Machine-learning estimates, not calculations

When the P4/mmm TiAlN2(001) [rock salt (100)]/P4/mmm Sr2Nb5O9(001) interface is calculated with surrogate r2SCAN+rVV10, the work of separation is 3.07 J/m².
We ran surrogate r2SCAN+rVV10 on Pm-3m Pd3Sn(100) on Fm-3m Co2MnSi(211) and found that its work of separation is 3.82 J/m².
When the P6/mmm YSi2(10-11)/R-3m Bi4Se3(0001) interface is calculated with surrogate r2SCAN+rVV10, the work of separation is 0.6 J/m².
We ran surrogate r2SCAN+rVV10 on the P-42m AgIn5Se8(001)/P4/nmm BaHfN2(001) interface and found that its work of separation is 0.82 J/m².
When the I4/m Nb5Se4(110)/P-6m2 MoP(10-10) interface is calculated with surrogate r2SCAN+rVV10, the work of separation is 1.53 J/m².
When the Pnma Pd3B(001)/Pnma Ir2Si(001) interface is calculated with surrogate r2SCAN+rVV10, the work of separation is 3.8 J/m².
We ran surrogate r2SCAN+rVV10 on the Im-3m Ta(110)/P6_3mc ZnO(11-20) interface (remark: this method failed a lab check: work of separation) and found that its work of separation is 3.04 J/m².
We ran surrogate r2SCAN+rVV10 on the P6_3/mcm Sc5Ge3(10-10)/I4/mcm Cr5B3(101) interface and found that its work of separation is 4.04 J/m².